Q: What does ML-r2SCAN meta-GGA give for Cu2MnGa (C2/m) (remark: probably metallic, and in good metals electrons carry most of the heat)?
A: The minimum lattice contribution to the thermal conductivity is 1.0 W m⁻¹ K⁻¹.

Q: What does ML-r2SCAN meta-GGA give for BeSe (R3m)?
A: The minimum lattice contribution to the thermal conductivity is 1.1 W m⁻¹ K⁻¹.

Q: What does ML-r2SCAN meta-GGA give for Ho2RuB6 (Pbam) (remark: probably metallic, and in good metals electrons carry most of the heat)?
A: The minimum lattice contribution to the thermal conductivity is 2.0 W m⁻¹ K⁻¹.

Q: What does ML-r2SCAN meta-GGA give for MgRh3In2 (P4/mmm) (remark: probably metallic, and in good metals electrons carry most of the heat)?
A: The minimum lattice contribution to the thermal conductivity is 1.0 W m⁻¹ K⁻¹.

Task: estimate the ML-r2SCAN meta-GGA result for Bi3TiPd2 (P4mm) (remark: probably metallic, and in good metals electrons carry most of the heat).
Answer: minimum lattice contribution to the thermal conductivity 0.40 W m⁻¹ K⁻¹

Task: estimate the ML-r2SCAN+rVV10 result for Y6CrTe2 (P-62m) (remark: probably metallic, and in good metals electrons carry most of the heat).
Answer: minimum lattice contribution to the thermal conductivity 0.56 W m⁻¹ K⁻¹

Task: estimate the ML-r2SCAN meta-GGA result for Y5Sn4Pd (P4/mmm) (remark: probably metallic, and in good metals electrons carry most of the heat).
Answer: minimum lattice contribution to the thermal conductivity 0.52 W m⁻¹ K⁻¹

Task: estimate the ML-r2SCAN meta-GGA result for YZn2Au10 (Cmcm) (remark: probably metallic, and in good metals electrons carry most of the heat).
Answer: minimum lattice contribution to the thermal conductivity 0.46 W m⁻¹ K⁻¹